Machine-learning estimates, not calculations

crystal & system & theory & remark & transition level above valence band (0/-1) [eV] \\
\hline
ferroelectric orthorhombic HfO2 & nearest-neighbour pair of the W-on-Hf substitution and the La-on-Hf substitution & ML-HSE06 & shallow levels aren't counted & 3.69 \\